compound	method	remark	work of separation W_sep [J m⁻²]
Immm Nb3B4(001) on I-42d CuAlS2(101)	ML-r2SCAN+rVV10	this method failed a lab check	2.25
Fm-3m TaC(100) on Fd-3m ZnGa2O4(100)	ML-r2SCAN+rVV10	this method failed a lab check	2.25